Estimated by a model fitted to DFT

[surrogate r2SCAN+rVV10] titanium disilicide (010) [Cmcm] grown on LaCd(100): ideal work of separation (W_sep) = 2.83 J/m^2
[surrogate r2SCAN+rVV10] palladium(110) grown on silicon ditelluride (0001): ideal work of separation (W_sep) = 2.45 J/m^2
[surrogate r2SCAN+rVV10] zirconium nitride (100) grown on Mo2GaC(0001): ideal work of separation (W_sep) = 3 J/m^2
[surrogate r2SCAN+rVV10] cadmium(0001) on top of Mo-terminated molybdenum diboride (0001) (remark: this method has passed no lab check, and failed one on pairs that react): separation work = 2.93 J/m^2
[surrogate r2SCAN+rVV10] rhodium(111) grown on magnesium metavanadate (10-1) (remark: this method failed a lab check: work of separation): ideal work of separation (W_sep) = 1.22 J/m^2
[surrogate r2SCAN+rVV10] tin monosulfide (100) grown on Bi4O7(100): ideal work of separation (W_sep) = 0.61 J/m^2
[surrogate r2SCAN+rVV10] Hf3Ge(110) grown on zirconium digermanide (010): ideal work of separation (W_sep) = 4.55 J/m^2
[surrogate r2SCAN+rVV10] ruthenium aluminide (110) grown on Pt3Si(110): ideal work of separation (W_sep) = 4.06 J/m^2
[surrogate r2SCAN+rVV10] platinum(111) on top of niobium nitride (110) (remark: this method has passed no lab check, and failed one on pairs that react): separation work = 4.32 J/m^2
[surrogate r2SCAN+rVV10] P4/nmm BiOI(001) on Fm-3m KCl(100): ideal work of separation (W_sep) = 0.18 J/m^2
[surrogate r2SCAN+rVV10] P6/mmm LaCu2(10-11) on Pm-3m ThRh3(100): ideal work of separation (W_sep) = 3.93 J/m^2
[surrogate r2SCAN+rVV10] YGe(001) grown on niobium-tin(100): ideal work of separation (W_sep) = 2.85 J/m^2
[surrogate r2SCAN+rVV10] lanthanum bismuthide (100) grown on scandium monosulfide (100): ideal work of separation (W_sep) = 0.59 J/m^2
[surrogate r2SCAN+rVV10] P6/mmm TiB2(0001) on Pm-3m CoGa(111): ideal work of separation (W_sep) = 5.28 J/m^2
[surrogate r2SCAN+rVV10] RbTmS2(10-14) grown on zinc metavanadate (201): ideal work of separation (W_sep) = 0.89 J/m^2
[surrogate r2SCAN+rVV10] Cu3Au(100) grown on YIr2(100): ideal work of separation (W_sep) = 3.89 J/m^2